According to ML-r2SCAN+rVV10 with HSE06 band edges, Tl(0001) on HfO2(001) (baddeleyite structure) has an electron barrier of 1.36 eV.
According to ML-r2SCAN meta-GGA, crystalline Au3Ti on top of a-SiO2 (remark: a learned potential made the glass) has a unrelaxed work of separation of 0.92 J/m².
At the ML-r2SCAN meta-GGA level, a dilute Ru impurity in cubic W (space group Im-3m, cubic) shows a heat of solution from its element of 0.86 eV.
According to ML-r2SCAN meta-GGA, orthorhombic Au5Mn(001) (space group Cmmm, orthorhombic) has a surface energy of 1.10 J/m².
At the ML-r2SCAN+rVV10 level, MgCu2-type YNi2(111) on top of tetragonal La2Pd2O5(110) (remark: this method failed a lab check) shows a work of separation of 3.82 J/m².
According to ML-r2SCAN+rVV10, Pt(001)/LaAlO3(10−14) (remark: this method failed a lab check) has a work of separation of 1.52 J/m².
According to ML-r2SCAN, quasi-harmonic to first order, triclinic CN10Ti10Zn (space group P-1, triclinic) has a mean linear thermal expansion at 300 K by r2SCAN of 8.0 10⁻⁶/K.
According to ML-r2SCAN meta-GGA, Ti13Mg3 (space group P63/mcm) has a plasma frequency of 1.57 eV.
At the ML-r2SCAN+rVV10 level, hexagonal ZrNi3(0001) on top of loellingite FeAs2(010), coincidence cell 2 (remark: this method failed a lab check) shows a work of separation of 2.79 J/m².
At the ML-r2SCAN+rVV10 level, CuAu(101)/ScN(001) (remark: this method failed a lab check) shows a work of separation of 1.43 J/m².
According to ML-HSE06 + spin-orbit coupling, Ge0.1875Si0.8125/Si0.09375Ge0.875Sn0.03125 on Si0.03125Ge0.96875(001) (remark: this method failed a lab check) has a hole barrier from the first layer into the second of -0.42 eV.
According to ML-r2SCAN+rVV10, 2L-As2O3 (remark: this method failed a lab check) has a work of separation of 0.285 J/m².
At the ML-r2SCAN+rVV10 level, monoclinic HfO2(11-1) on top of trigonal Ge2Sb2Te5(0001), coincidence cell 2 (remark: this method failed a lab check) shows a work of separation of 0.36 J/m².
At the ML-r2SCAN+rVV10 level, cubic ZrC(100) on top of hexagonal InN(10-10) (remark: this method failed a lab check) shows a work of separation of 1.72 J/m².
According to ML-r2SCAN meta-GGA, monoclinic BaBe2N2 (space group C2/m, monoclinic) has an electron effective mass of 0.58 electron masses.
According to ML-HSE06 hybrid DFT, orthorhombic Er2SSb (space group Cmcm, orthorhombic) (remark: 4f levels left out) has a predicted band gap of 0.00 eV.
At the ML-r2SCAN meta-GGA level, orthorhombic BHf2N(111) (space group Cmcm, orthorhombic) shows a surface energy of 2.02 J/m².
At the ML-HSE06 hybrid DFT level, Tl3LaSb2N6 (space group P-3m1) shows a formation energy of 0.12 eV per atom.
According to ML-r2SCAN meta-GGA, orthorhombic ordered MnAs0.5P0.5 (space group Pmm2, orthorhombic) has a mean linear thermal expansion at 300 K of 15.0 ppm/K.
At the ML model of the study of a defect (r2SCAN, against HSE06's band edges) level, a zinc interstitial defect in cubic CaO (space group Fm-3m, cubic) (remark: further charges may be stable) shows a defect's formation energy in mid-gap, under the growth that favours it of 4.19 eV.
According to ML-r2SCAN meta-GGA, the a-SiO2/a-HfO2 heterostructure with a ternary oxide interlayer of 50 cation% Li and 50 cation% W (remark: a learned potential made the glass; this method failed a lab check; the HfO2 is largely crystalline) has a threshold shift of -0.651 V.
At the ML-r2SCAN meta-GGA level, Pt4CuAl3 (space group I4/mmm) shows a mean linear thermal expansion at 300 K of 10.0 ppm/K.
According to ML-HSE06 hybrid DFT, the (001) surface of TeSO (space group P21/m) (from the bulk band edges) has an ionization energy of 6.45 eV.
According to an ML model of a dielectric-dependent hybrid + spin-orbit coupling, La0.5Bi0.5Al0.75Sc0.25O3/Ba0.5Pb0.5Zr0.75Ti0.25O3 on NdScO3(001) (remark: this method failed a lab check) has a hole barrier from the first layer into the second of -0.34 eV.